Machine-learning estimates for known or invented materials (not simulated directly).

According to ML-DFT-HSE06, ZnCd4S5 in Pnnm has a predicted band gap of 2.22 eV.

At the ML-DFT-HSE06 level, VCd18CuNi6Pt3 in P1 shows a predicted band gap of 0.00 eV.

At the ML-DFT-HSE06 level, the lithium tungsten oxide Li3WO4 in P-1 shows a predicted band gap of 1.79 eV.

According to ML-DD-r2SCANH with spin-orbit coupling, Sr3Al(BO3)3 in R-3 has a predicted band gap of 8.91 eV.

According to ML-DFT-HSE06, Co6Re2SiSb3Os2 in P-1 has a predicted band gap of 0.00 eV.

According to ML-DFT-HSE06, the calcium silver rhodium fluoride CaAg2RhF8 in P2/m has a predicted band gap of 0.06 eV.

At the ML-DFT-HSE06 level, Cd8Te7S in P-42m shows a predicted band gap of 1.46 eV.

At the ML-DFT-HSE06 level, the calcium lanthanum bismuth phosphide Ca2LaBiP3 in Pmc2_1 shows a predicted band gap of 0.00 eV.

At the ML-DFT-HSE06 level, the platinum aluminum selenide PtAlSe in Pca2_1 shows a predicted band gap of 0.00 eV.

According to ML-DFT-HSE06, La2FeAl2HSi4BO16 in P-1 has a predicted band gap of 4.02 eV.

At the ML-DD-RSH-CAM with spin-orbit coupling level, HgSnSiO5 in C2/c shows a predicted band gap of 4.62 eV.

At the ML-DFT-HSE06 level, Mg2(VO4)Cl in Pna2_1 shows a predicted band gap of 4.71 eV.

According to ML-DFT-HSE06, KNaLiSbS4 in P-6 has a predicted band gap of 3.13 eV.

At the ML-DFT-HSE06 level, the lanthanum hafnium indium selenide LaHf9In3Se16 in P6mm shows a predicted band gap of 0.00 eV.

According to ML-DFT-HSE06, Hf6PoTe2N6 in P2_1/m has a predicted band gap of 0.91 eV.

According to ML-DFT-HSE06, the lanthanum bismuth vanadium oxide La2BiV3O12 in C2/c has a predicted band gap of 4.26 eV.

According to ML-HSE06 with spin-orbit coupling, the thallium gallium oxide Tl7GaO12 in R-3 has a predicted band gap of 0.32 eV.

According to ML-DFT-HSE06, SrSnF4 in P4/mmm has a predicted band gap of 4.35 eV.

According to ML-DFT-HSE06, AcHgIO6 in P312 has a predicted band gap of 3.12 eV.

According to an ML model of an optimally tuned hybrid with spin-orbit coupling, the rubidium lithium antimonide Rb3Li3Sb2 in R-3m has a predicted band gap of 1.96 eV.

At the ML-DFT-HSE06 level, the potassium vanadium oxide KV2O5 in P2_1/m shows a predicted band gap of 2.64 eV.

According to ML-G0W0 with spin-orbit coupling, Sr6MgTiAsP29 in Cc has a predicted band gap of 1.80 eV.

At the ML-DFT-HSE06 level, MgAl2Tl2PbO9 in P-1 shows a predicted band gap of 2.08 eV.

At the ML-DFT-HSE06 level, the thallium gallium sulfide TlGaS2 in I4/mcm shows a predicted band gap of 1.35 eV.